# Neural-network predictions

ScPdSn (space group Pnma), neutral Sn vacancy, Sn-rich by ML-r²SCAN -> formation energy 2.51 eV
Cd8 S1 Se7 (space group F-43m, cubic), neutral Cd vacancy, Cd-rich chemical potentials by ML-r²SCAN -> formation energy 3.69 eV
Ge1 Nb1 O6 Y1 (space group P42nm, tetragonal), neutral O vacancy, O-rich chemical potentials by ML-r²SCAN -> formation energy 4.91 eV
Al6 Au1 La2 Pt1 (space group P63/m, hexagonal), neutral La vacancy, La-rich chemical potentials by ML-r²SCAN -> formation energy 3.76 eV